Neural-network predictions for materials that may not exist (not calculations).

| Crystal | Symmetry | Method | Absolute DOS spin polarization at EF [%] |
|---|---|---|---|
| monoclinic chromium sulfide (Cr7S8) | C2/m | ML-DFT-r2SCAN | 17.7 |